Formula & Space group & Theory & V/N [Å³ per atom] \\
\hline
LaPd5Sn & P4/mmm, no. 123 & ML-r²SCAN & 18.9 \\
NaMg4Pd5 & P4/mmm, no. 123 & ML-r²SCAN & 16.1 \\
Pt3Se2 & C2/c, no. 15 & ML-r²SCAN & 18.1 \\
LaPd4Al8 & I4/mmm & ML-r²SCAN & 16.4 \\
BaInON & Pca21, no. 29 & ML-HSE & 19.1 \\
Nb2VMo3 & P4/mmm & ML-r²SCAN & 15.9 \\
HfZrIn3Rh3O16 & I4/mmm, no. 139 & ML-r²SCAN & 11.7 \\
HfSi4O10 & I-4, no. 82 & ML-HSE & 16.0 \\
Ti3YIn4 & P4/mmm, no. 123 & ML-r²SCAN & 20.8 \\
Cs2LiAmBr6 & Fm-3m, no. 225 & ML-r2SCAN+rVV10 & 33.8 \\
MnNbO4 & Pmm2, no. 25 & ML-r²SCAN & 11.4 \\
Cu2GeSnS4 & I-4 & ML-HSE06+D3 & 20.4 \\
BaNiGe2S4 & Cmcm & ML-r²SCAN & 22.1 \\
K9GaO4 & I4/mcm, no. 140 & ML-r2SCAN+rVV10 & 35.4 \\
Bi2AgInO6 & C2/m, no. 12 & ML-r2SCAN+rVV10 & 14.3 \\
Y3InS6 & I41/amd & ML-HSE & 24.9 \\